Al(100)/Ba2TiO4(001) interface by ML-r2SCAN+rVV10 with HSE06 band edges (remark: this method failed a lab check) -> n-type SBH 2.36 eV
VIr3(110)/hexagonal CdS(10-10) interface by ML-r2SCAN+rVV10 with HSE06 band edges (remark: this method failed a lab check) -> n-type SBH 0.30 eV